compound; space group; system; functional; remark; result
Mn2NiPdN; P4/mmm; -; ML-r2SCAN meta-GGA; -; incompressibility 168 GPa
ML HfSe2/TaS2; -; -; ML-r²SCAN+rVV10 with HSE06 band edges; this method failed a lab check; ΦBn 1.14 eV
amorphous Zr0.85Al0.15O1.93; -; -; ML-r²SCAN+rVV10; a learned potential made the glass; Young's modulus 142 GPa
amorphous Zr62La28Hf10 oxide; -; -; ML-r²SCAN+rVV10; a learned potential made the glass; Young's modulus 118 GPa
ML WSi2N4/Ag(111); -; -; ML-r²SCAN+rVV10; -; work of adhesion W_adh for rigid separation 0.45 J m⁻²
monoclinic Ge3 Hf10 O10 Sn2; Pc, no. 7; -; ML-r2SCAN meta-GGA; -; shear modulus G 74 GPa
Ca3ZnC2; C2/m; -; ML-r²SCAN+rVV10; -; unscreened plasma frequency 2.63 eV
triclinic Cs2 Cu1 Nb1 Te4; P-1, no. 2; W at the Te position, growth conditions most conducive to defect formation; ML-r²SCAN with HSE06 band edges; further charges may be stable; E_form (EF at midgap) 5.24 eV
Ba2In3IrPd13; P3m1; (10-13) surface; ML-RPBE; -; energy of adsorption of CO (GGA-RPBE) -2.00 eV
MgCdS2; P-4m2; (112) surface, from the bulk band edges; ML-HSE06 hybrid DFT; -; ionization energy 6.94 eV
orthorhombic Cu2 Ge1 O3; Pma2, no. 28; -; ML-HSE06 hybrid DFT; -; electronic part of the relative permittivity (εel) 4.27
hexagonal Co1 Re3; P63/mmc, no. 194; (20-21) surface; ML-RPBE; -; energy of adsorption of COOH (GGA-RPBE) -1.25 eV